These calculated values have been blurred a little, so none is exact.

When C for Si in the film (site 11, with 7 Ti and 2 Si as neighbours) at a contact of amorphous Ti0.50Si0.50 on Si, sample 7 is treated with approximate HSE06 (Ansatz, unrelaxed), the electron SBH shift is -0.1 eV.
Our approximate r²SCAN with HSE06 band edges estimate of the φBn for NiSi2/CdZnTe2(001) (remark: this method failed a lab check: a barrier's change between two contacts on one III–V crystal; this method failed a lab check: a barrier's change between two nitrides or other such compounds on Si or Ge) is 0.9 eV.
We consider S for Si in the film (site 1, with 2 Ti and 2 Si as neighbours) at a contact of amorphous Ti0.50Si0.50 on Si, wide sample 9, for which the approximate HSE06 (VASP, unrelaxed, k points: 2) E_seg relative to the bulk is about -1.62 eV.
For the Mo Σ5(310) GB with interstitial S (site 1) and substitutional S (compressed site), the segregation energy per defect at the approximate DFT (r2SCAN) level of theory is -2.67 eV.
Entry for substitutional Si on the Al, Ga or In site at the In0.5Al0.5As/In0.5Ga0.5As(001) heterointerface (0.72·10¹⁴ at./cm²): approximate DFT (r2SCAN) interface segregation energy with respect to a bulk-like site in In0.5Al0.5As = about -0.27 eV.
Entry for a germanium–oxygen defect pair (Ge_{Si}–O_{i}) in quartz (SiO2) (P3_221, no. 154): approximate hybrid DFT (HSE06) binding energy Eb for neutral defects (energy cost of separating the pair) = 0.6 eV.
The approximate hybrid DFT (HSE06) data give the triple donor level (3+/2+) above Ev for Ca on Y's site next to N on O's site in cubic Y2O3 (Ia-3) as 0.80 eV.
This section concerns an aluminum–boron defect pair (Al_{Si}–B_{C}) in 4H-SiC (P6_3mc, no. 186), whose binding energy Eb for neutral defects (energy cost of separating the pair) in approximate hybrid DFT (HSE06) is about 0.58 eV.
The table lists the approximate DFT (r2SCAN) vacancy–solute binding energy (positive values indicate attraction) for vacancy-mediated magnesium diffusion on the tantalum sublattice in bcc Ta as about 0.28 eV.
With exchange and correlation described by approximate r²SCAN+rVV10 with HSE06 band edges, the barrier height for electrons going from WSi2N4 to WTeSe for WTeSe on WSi2N4 is -1.40 eV.
The predicted Em in the (-1 0 2) plane for In_{i} diffusion in monoclinic ZrO2 (+3 charge state), using approximate DFT (r2SCAN), is 2.08 eV.
